Estimates for ideal, clean interfaces

Task: estimate the ML-estimated r²SCAN+rVV10 result for Ta2Se(001) on top of NbRh3(100).
Answer: separation work 1.75 J/m^2

Task: estimate the ML-estimated r²SCAN+rVV10 result for a CuPd(110)/W2B(101) stack (remark: this method has passed no lab check, and failed one on pairs that react).
Answer: ideal work of separation (W_sep) 4.31 J/m^2

Q: What does ML-estimated r²SCAN+rVV10 give for Fm-3m Ca(100) on P4/nmm Bi2OS2(001) (remark: this method failed a lab check: work of separation)?
A: The separation work is 3.51 J/m^2.

Q: What does ML-estimated r²SCAN+rVV10 give for Pa-3 CuS2(100) on R-3 CaSnO3(01-12) (remark: this method failed a lab check: work of separation)?
A: The separation work is 0.71 J/m^2.

Task: estimate the ML-estimated r²SCAN+rVV10 result for YAg(111) on top of VTc(111).
Answer: separation work 3.39 J/m^2

Q: What does ML-estimated r²SCAN+rVV10 give for Cmcm YSi(001) on I4/mmm Ba3In2O6(001) (remark: this method failed a lab check: work of separation)?
A: The separation work is 1.42 J/m^2.

Q: What does ML-estimated r²SCAN+rVV10 give for P63/mmc Zr2InN(0001) on Im-3m V(111)?
A: The separation work is 3.91 J/m^2.

Task: estimate the ML-estimated r²SCAN+rVV10 result for Pm-3m TmIn3(110) on P42/nmc HfO2(001) (remark: this method failed a lab check: work of separation).
Answer: separation work 1.22 J/m^2